Estimates for ideal, clean interfaces

| Crystal | Functional | W$_{sep}$ [J m⁻²] |
|---|---|---|
| trinickel phosphide (101) grown on CuAu(101) | surrogate r2SCAN+rVV10 | 2.7 |